Surrogate-model predictions

A defect pair of tellurium incorporated on the carbon sublattice and vanadium incorporated on the silicon sublattice in 4H-SiC was studied in estimated HSE06, where its binding energy (positive if they attract) (Te_C(+2) + vanadium_Si(-1) → Te_C–vanadium_Si(+1)) equals 2.02 eV.